Rough figures, taken from calculations and perturbed at random

{"compound": "C", "space_group": "No. 227", "system": "P_{C}–S_{C}", "method": "approximate HSE06", "binding energy (P_{C} (q = +1) + S_{C} (q = 0) → (P_{C}-S_{C}) (q = +1), positive means attraction) [eV]": -0.64}